# Predictions of a model fitted to DFT for real and hypothetical materials (not first-principles results)

We ran an ML model of the study of a defect (r²SCAN, against HSE06's band edges) on the point defect $\mathrm{H_{i}}$ in SrS (I4/mmm) (remark: further charges may be stable) and found that its defect formation enthalpy at mid-gap E$_{F}$ under the growth conditions most favourable to the defect is 1.7 eV. When the point defect $\mathrm{Sb_{Er}}$ in ErSb$_{3}$S$_{6}$ (R$\bar{3}$m) (at the allowed chemical potentials that minimize its formation energy) is calculated with ML-r²SCAN+rVV10 with HSE06 band edges (remark: further charges may be stable), the formation energy for E$_{F}$ in the middle of the band gap is 0.0 eV. We ran ML-r²SCAN+rVV10 with HSE06 band edges on Mg on Be's site in Be3Te2Se (Cc) (in the growth that favours it most) (remark: further charges may be stable) and found that its formation energy for E$_{F}$ in the middle of the band gap is 0.5 eV. When the point defect $\mathrm{C_{W}}$ in BeWO$_{4}$ (I4$_{1}$/a) (at the allowed chemical potentials that minimize its formation energy) is calculated with ML-r²SCAN with HSE06 band edges (remark: further charges may be stable), the formation energy for E$_{F}$ in the middle of the band gap is 4.5 eV. When the point defect $\mathrm{Br_{O}}$ in LiNbO$_{3}$ (R3c) (at the allowed chemical potentials that minimize its formation energy) is calculated with ML-r²SCAN with HSE06 band edges (remark: further charges may be stable), the formation energy for E$_{F}$ in the middle of the band gap is 1.1 eV. We ran ML-r²SCAN with HSE06 band edges on interstitial Pt in NiPt15Se16 (Fmmm) (in the growth that favours it most) (remark: further charges may be stable) and found that its formation energy for E$_{F}$ in the middle of the band gap is 2.1 eV. We ran an ML model of the study of a defect (r²SCAN, against HSE06's band edges) on interstitial H in ScSe2 (C2/m) (remark: further charges may be stable) and found that its defect formation enthalpy at mid-gap E$_{F}$ under the growth conditions most favourable to the defect is 1.3 eV. We ran ML-r²SCAN+rVV10 with HSE06 band edges on the point defect $\mathrm{W_{Cu}}$ in AgCuCdSiTe$_{4}$ (I$\bar{4}$) (at the allowed chemical potentials that minimize its formation energy) (remark: further charges may be stable) and found that its formation energy for E$_{F}$ in the middle of the band gap is 3.7 eV. When interstitial Ag in BiNbO4 (P-1) is calculated with an ML model of the study of a defect (r²SCAN, against HSE06's band edges) (remark: further charges may be stable), the defect formation enthalpy at mid-gap E$_{F}$ under the growth conditions most favourable to the defect is 2.4 eV. We ran ML-r²SCAN with HSE06 band edges on the point defect $\mathrm{P_{N}}$ in Sr$_{2}$CrN$_{3}$ (P$\bar{1}$) (at the allowed chemical potentials that minimize its formation energy) (remark: further charges may be stable) and found that its formation energy for E$_{F}$ in the middle of the band gap is 1.5 eV. When the point defect $\mathrm{S_{Cs}}$ in Cs$_{2}$AgNbS$_{4}$ (Fddd) (at the allowed chemical potentials that minimize its formation energy) is calculated with ML-r²SCAN+rVV10 with HSE06 band edges (remark: further charges may be stable), the formation energy for E$_{F}$ in the middle of the band gap is 1.3 eV. We ran ML-r²SCAN with HSE06 band edges on the point defect $\mathrm{Si_{i}}$ in olivine-type Ca$_{2}$SiSe$_{4}$ (at the allowed chemical potentials that minimize its formation energy) (remark: further charges may be stable) and found that its formation energy for E$_{F}$ in the middle of the band gap is 2.9 eV. When the point defect $\mathrm{O_{Se}}$ in Li$_{5}$AlSiSe$_{2}$ (P$\bar{3}$m1) (at the allowed chemical potentials that minimize its formation energy) is calculated with ML-r²SCAN with HSE06 band edges (remark: further charges may be stable), the formation energy for E$_{F}$ in the middle of the band gap is 1.4 eV. When the point defect $\mathrm{Cr_{V}}$ in BiVO$_{4}$ (I4$_{1}$/a) (at the allowed chemical potentials that minimize its formation energy) is calculated with ML-r²SCAN with HSE06 band edges (remark: further charges may be stable), the formation energy for E$_{F}$ in the middle of the band gap is -0.1 eV. When the point defect $\mathrm{In_{Sn}}$ in ordered MgSnAs$_{0.5}$P$_{1.5}$ (C2) is calculated with an ML model of the study of a defect (r²SCAN+rVV10, against HSE06's band edges) (remark: further charges may be stable), the defect formation enthalpy at mid-gap E$_{F}$ under the growth conditions most favourable to the defect is 0.7 eV. We ran an ML model of the study of a defect (r²SCAN+rVV10, against HSE06's band edges) on the point defect $\mathrm{Li_{i}}$ in Bi$_{2}$GeS$_{4}$ (R$\bar{3}$m) (remark: further charges may be stable) and found that its defect formation enthalpy at mid-gap E$_{F}$ under the growth conditions most favourable to the defect is 0.1 eV. When the point defect $\mathrm{V_{O}}$ in Zn$_{15}$PdSn$_{8}$O$_{32}$ (Cmm2) (at the allowed chemical potentials that minimize its formation energy) is calculated with ML-r²SCAN with HSE06 band edges (remark: further charges may be stable), the formation energy for E$_{F}$ in the middle of the band gap is 1.6 eV. When the point defect $\mathrm{Mg_{i}}$ in HgBe$_{4}$Te$_{5}$ (I$\bar{4}$m2) is calculated with an ML model of the study of a defect (r²SCAN+rVV10, against HSE06's band edges) (remark: further charges may be stable), the defect formation enthalpy at mid-gap E$_{F}$ under the growth conditions most favourable to the defect is 3.0 eV. We ran ML-r²SCAN with HSE06 band edges on the point defect $\mathrm{Sb_{Ge}}$ in NaGeSbO$_{5}$ (C2/c) (at the allowed chemical potentials that minimize its formation energy) (remark: further charges may be stable) and found that its formation energy for E$_{F}$ in the middle of the band gap is -0.3 eV. We ran ML-r²SCAN with HSE06 band edges on the point defect $\mathrm{Se_{P}}$ in Cd$_{2}$GeP$_{4}$ (Pnma) (at the allowed chemical potentials that minimize its formation energy) (remark: further charges may be stable) and found that its formation energy for E$_{F}$ in the middle of the band gap is 0.7 eV. When Pt on O's site in NaCaSiO3(OH) (P21) (in the growth that favours it most) is calculated with ML-r²SCAN with HSE06 band edges (remark: further charges may be stable), the formation energy for E$_{F}$ in the middle of the band gap is 4.6 eV. When Rh on Ga's site in GaPO4 (P3121) (in the growth that favours it most) is calculated with ML-r²SCAN with HSE06 band edges (remark: further charges may be stable), the formation energy for E$_{F}$ in the middle of the band gap is 1.6 eV. When the point defect $\mathrm{Cl_{H}}$ in C$_{6}$H$_{8}$ClNO (P2$_{1}$/c) (at the allowed chemical potentials that minimize its formation energy) is calculated with ML-r²SCAN+rVV10 with HSE06 band edges (remark: further charges may be stable), the formation energy for E$_{F}$ in the middle of the band gap is 1.7 eV. We ran an ML model of the study of a defect (r²SCAN+rVV10, against HSE06's band edges) on the point defect $\mathrm{Cr_{Mg}}$ in Mg$_{3}$Se$_{2}$S (Cc) (remark: further charges may be stable) and found that its defect formation enthalpy at mid-gap E$_{F}$ under the growth conditions most favourable to the defect is 1.0 eV. We ran an ML model of the study of a defect (r²SCAN, against HSE06's band edges) on the point defect $\mathrm{H_{i}}$ in CsRb$_{2}$KSb$_{2}$O$_{5}$ (Cm) (remark: further charges may be stable) and found that its defect formation enthalpy at mid-gap E$_{F}$ under the growth conditions most favourable to the defect is 1.0 eV. We ran ML-r²SCAN with HSE06 band edges on the point defect $\mathrm{Zn_{Si}}$ in SiC (F$\bar{4}$3m) (at the allowed chemical potentials that minimize its formation energy) (remark: further charges may be stable) and found that its formation energy for E$_{F}$ in the middle of the band gap is 4.0 eV. We ran ML-r²SCAN with HSE06 band edges on the point defect $\mathrm{H_{i}}$ in MgLa$_{2}$F$_{8}$ (P2$_{1}$/c) (at the allowed chemical potentials that minimize its formation energy) (remark: further charges may be stable) and found that its formation energy for E$_{F}$ in the middle of the band gap is 1.1 eV. We ran ML-r²SCAN with HSE06 band edges on Sc on Ca's site in CaScTaInSbO8 (P1) (in the growth that favours it most) (remark: further charges may be stable) and found that its formation energy for E$_{F}$ in the middle of the band gap is 0.9 eV. We ran an ML model of the study of a defect (r²SCAN, against HSE06's band edges) on the point defect $\mathrm{Si_{B}}$ in BP (F$\bar{4}$3m) (remark: further charges may be stable) and found that its defect formation enthalpy at mid-gap E$_{F}$ under the growth conditions most favourable to the defect is 1.4 eV. We ran an ML model of the study of a defect (r²SCAN+rVV10, against HSE06's band edges) on the point defect $\mathrm{F_{i}}$ in ordered InAs$_{0.125}$P$_{0.875}$ (Pm) (remark: further charges may be stable) and found that its defect formation enthalpy at mid-gap E$_{F}$ under the growth conditions most favourable to the defect is 0.9 eV. When the point defect $\mathrm{Sb_{Ge}}$ in GeO$_{2}$ (Cm) is calculated with an ML model of the study of a defect (r²SCAN, against HSE06's band edges, with one trapped carrier's self-interaction removed) (remark: further charges may be stable), the defect formation enthalpy at mid-gap E$_{F}$ under the growth conditions most favourable to the defect is 0.5 eV. When the point defect $\mathrm{As_{Al}}$ in ordered Ga$_{0.25}$Al$_{0.75}$P (P$\bar{4}$3m) is calculated with an ML model of the study of a defect (r²SCAN, against HSE06's band edges) (remark: further charges may be stable), the defect formation enthalpy at mid-gap E$_{F}$ under the growth conditions most favourable to the defect is 1.6 eV.